Surrogate-model predictions

ML-HSE06 run on monoclinic HfO2 (P21/c), P on O's site next to interstitial H finished: binding energy of the -2 complex = 0.13 eV
ML-estimated HSE06 run on 4H-SiC (P63mc), silver replacing a carbon atom paired with substitutional arsenic on the silicon sublattice finished: binding energy associated with Ag_C(-3) + As_Si(+1) → Ag_C–As_Si(-2) = 2.06 eV
surrogate HSE06 run on wurtzite AlN (P63mc), Fe on Al's site next to interstitial Mn finished: binding energy in the neutral charge state = 1.44 eV
ML-HSE06 run on α-quartz SiO2, interstitial F next to interstitial O finished: binding energy of the neutral pair = 1.91 eV
ML-estimated HSE06 run on bixbyite In2O3 (Ia-3), first-neighbour pair formed by the Mn_i defect and the N_O substitutional defect finished: pair binding energy at total charge +2 = 1.58 eV
ML-HSE06 run on wurtzite ZnO (P63mc), Al-on-Zn substitution with Re at a site normally held by Zn as its nearest neighbour finished: binding energy of the +2 complex = -0.5 eV
ML-predicted HSE06 run on β-Ga2O3, In on Ga's site next to interstitial Co finished: stabilization energy of the pair in In_Ga(0) + Co_i(+1) → In_Ga–Co_i(+1) = -0.01 eV
estimated HSE06 run on θ-Al2O3, one Nb atom in place of a host Al atom next to F occupying one O site finished: binding energy (positive if they attract) (Fermi level at mid-gap) = -0.51 eV
estimated HSE06 run on diamond cubic Si, Ag_Si-Ga_Si complex finished: fixed-charge binding energy (q = 0) = 1.16 eV
estimated HSE06 run on diamond (C), nearest-neighbour configuration of the P_C substitutional defect and substitutional Ru on the C site finished: binding energy (positive if they attract) (between neutral defects) = 1.73 eV
surrogate HSE06 run on wurtzite GaN (P63mc), nearest-neighbour configuration of the P-on-Ga substitution and the Ge_Ga substitutional defect finished: pair binding energy (Ge_Ga(+1) + P_Ga(+2) → Ge_Ga–P_Ga(+3)) = -0.94 eV
ML-estimated HSE06 run on monoclinic ZrO2, I-on-O substitution directly beside Ta substituting for Zr finished: energy released by the reaction I_O(0) + Ta_Zr(0) → I_O–Ta_Zr(0) = 0.65 eV